Learned estimates of DFT results for possibly hypothetical materials

Crystal & Method & n-type Schottky barrier [eV] \\
\hline
BaWO4 (001) (scheelite structure) covered by Co (0001) & ML-r2SCAN+rVV10 with HSE06 band edges & 2.02 \\
YF3 (111) (β-YF3 structure) covered by TiN (001) & ML-r2SCAN+rVV10 with HSE06 band edges & 2.74 \\